Mn3Sb5O9I3 [P-1] by ML-r²SCAN+U (remark: without LO-TO splitting) => ω_max(Γ) 729 1/cm
RbLaO2(10-11) contacted by molybdenum mononitride (11-20) by ML-r²SCAN+rVV10 with HSE06 band edges (remark: this method failed a lab check) => barrier height ΦBn 1.4 eV
orthorhombic sodium copper palladium selenide Na3Cu9PdSe5 [Immm] by ML-r2SCAN => enthalpy of formation -0.4 eV per atom
monoclinic Y6RhP2Se3(20-3) [C2/m] by ML-r²SCAN+rVV10 => surface formation energy 1.0 J/m2
monoclinic magnesium nitride Mg2N(001) [C2/m] by ML-r2SCAN => WF 3.6 eV
Zn0.9375Cd0.0625S0.1875Se0.8125/Al0.8125Ga0.1875As heterojunction (substrate: Si0.59375Ge0.40625(001)) by ML-HSE06 with spin–orbit coupling (remark: this method failed a lab check) => valence-band edge of Zn0.9375Cd0.0625S0.1875Se0.8125 above that of Al0.8125Ga0.1875As -0.6 eV
rhombohedral hafnium carbide HfC6 [R-3m] by ML-r2SCAN => room-temperature resistivity 19 uOhm cm
gallium antimonide/Hg0.5Cd0.5Se heterojunction (substrate: ZnTe(001)) by ML-HSE06 with spin–orbit coupling (remark: this method failed a lab check) => conduction-band edge of Hg0.5Cd0.5Se above that of GaSb -1.1 eV